Properties predicted by machine learning for possibly hypothetical materials (not first-principles results):

Task: estimate the ML-r²SCAN with HSE06 band edges result for the O_F defect in Pd2HfF8 (space group #12) (remark: further charges may be stable).
Answer: E(0/-1) - E_VBM 2.33 eV